Rough figures, taken from calculations and perturbed at random

Compound; Symmetry; Case; Method; Remark; Result
wurtzite gallium nitride; -; nitrogen-site arsenic adjacent to nitrogen-site sulfur; approximate DFT-HSE06; -; pairing energy for As_{N} (q = +1) + S_{N} (q = +1) → (As_{N}–S_{N}) (q = +2) (positive if bound) -0.55 eV
C; Fd-3m; Al on C's site next to interstitial C; approximate DFT-HSE06; -; pairing energy for neutral defects (positive if bound) 3.24 eV
2H-MoS2; P63/mmc; vacancy of S next to a vacancy of S; approximate DFT-HSE06; -; pairing energy for Va_{S} (q = 0) + Va_{S} (q = 0) → (Va_{S}–Va_{S}) (q = 0) (positive if bound) -0.23 eV
zinc-blende gallium arsenide; F-43m; arsenic-site carbon adjacent to gallium-site copper; approximate DFT-HSE06; -; pairing energy for C_{As} (q = -1) + Cu_{Ga} (q = -2) → (C_{As}–Cu_{Ga}) (q = -3) (positive if bound) -0.96 eV
HfZrO4; Pc; F on O's site next to a vacancy of O, an ordered alloy; approximate DFT-HSE06; -; pairing energy for F_{O} (q = +1) + Va_{O} (q = +2) → (F_{O}–Va_{O}) (q = +3) (positive if bound) -0.17 eV
diamond cubic silicon; Fd-3m; substitutional sulfur adjacent to substitutional zinc; approximate DFT-HSE06; -; pairing energy for Fermi energy at the conduction band edge (positive if bound) 1.93 eV
sphalerite zinc selenide; -; selenium-site nitrogen adjacent to selenium-site nitrogen; approximate DFT-HSE06; -; pairing energy for neutral defects (positive if bound) -0.18 eV
monoclinic HfO2; P21/c; Lu on Hf's site next to Zr on Hf's site; approximate DFT-HSE06; -; pairing energy for Lu_{Hf} (q = +1) + Zr_{Hf} (q = 0) → (Lu_{Hf}–Zr_{Hf}) (q = +1) (positive if bound) 0.1 eV
hexagonal lanthanum oxide; -; lanthanum-site strontium adjacent to a vacant lanthanum site; approximate DFT-HSE06; "the host may rearrange around Sr_La–v_La(-2); the host may rearrange around v_La(-1)"; pairing energy for Sr_{La} (q = -1) + Va_{La} (q = -1) → (Sr_{La}–Va_{La}) (q = -2) (positive if bound) 0.24 eV
cubic yttrium oxide; -; yttrium-site silicon adjacent to an interstitial hydrogen atom; approximate DFT-HSE06; -; pairing energy for Si_{Y} (q = +1) + H_{i} (q = -1) → (Si_{Y}–H_{i}) (q = 0) (positive if bound) 0.34 eV
wurtzite aluminum nitride; P6_3mc; aluminum-site beryllium adjacent to aluminum-site zinc; approximate DFT-HSE06; -; pairing energy for Be_{Al} (q = 0) + Zn_{Al} (q = 0) → (Be_{Al}–Zn_{Al}) (q = 0) (positive if bound) -0.13 eV
α-quartz SiO2; P3221; Hf on Si's site next to interstitial Cu; approximate DFT-HSE06; "the host may rearrange around Hf_Si–Cu_i(-1); the host may rearrange around Cu_i(-1)"; pairing energy for Hf_{Si} (q = 0) + Cu_{i} (q = -1) → (Hf_{Si}–Cu_{i}) (q = -1) (positive if bound) 1.02 eV